Predictions of a model fitted to DFT for possibly hypothetical materials (not calculations).

When NaZrVF7 (Pnna) is calculated with ML-HSE, the estimated least direct gap is 3.31 eV.

When OThSe (P2$_{1}$/c) is calculated with ML-r²SCAN+rVV10, the estimated least direct gap is 1.92 eV.

We ran ML-r²SCAN+rVV10 on Ag$_{2}$HgSiSeS$_{3}$ (Cm) and found that its estimated least direct gap is 0.91 eV.

We ran ML-HSE on Sr$_{4}$Sm$_{4}$Ga$_{3}$AlO$_{16}$ (P1) (remark: 4f levels left out) and found that its estimated least direct gap is 5.56 eV.